Surrogate-model predictions

* Fm-3m InTe(100) on Fm-3m HfN(100): ML-r²SCAN+rVV10 work of separation W_sep 1.69 J/m^2
* Fm-3m HfO2(111) on Fm-3m Rb2PbCl6(111): ML-r²SCAN+rVV10 work of separation W_sep 0.37 J/m^2
* Mo3Si(110) (Pm-3n)/PrMg(110) (Pm-3m) stack: ML-r²SCAN+rVV10 work of separation W_sep 3.15 J/m^2
* Ni2Si(001) (Pnma)/LaN(100) (Fm-3m) stack: ML-r²SCAN+rVV10 (remark: this method failed a lab check: work of separation) work of separation W_sep 2.7 J/m^2
* TiAl(101)/NbB(010) (CrB structure) stack: ML-r²SCAN+rVV10 (remark: this method has passed no lab check, and failed one on pairs that react) work of separation W_sep 4 J/m^2
* Mg(0001) (P63/mmc)/PdGe(101) (Pnma) stack: ML-r²SCAN+rVV10 work of separation W_sep 2.11 J/m^2
* TiSi2(021) (Cmcm)/Na2O(110) (Fm-3m) stack: ML-r²SCAN+rVV10 (remark: this method failed a lab check: work of separation) work of separation W_sep 1.72 J/m^2
* SrCaSi(001) (Pnma)/AlN(10-10) (P63mc) stack: ML-r²SCAN+rVV10 work of separation W_sep 1.43 J/m^2